Output of a DFT surrogate for known or invented materials (not simulated directly).

## Sm2O2(CO3) (Pbcn)
ML-DFT-r2SCAN results
vibrational free energy at 50 K: 84.4 meV per atom

## CoSi2Bi3As (R3m)
ML-DFT-HSE06 results
net spin moment: 0.000 μB per atom